Machine-learning estimates, not calculations

[estimated r²SCAN] zircon-type ZrSiO4, Sb interstitial migration, 5+ charge state: migration barrier = 2.2 eV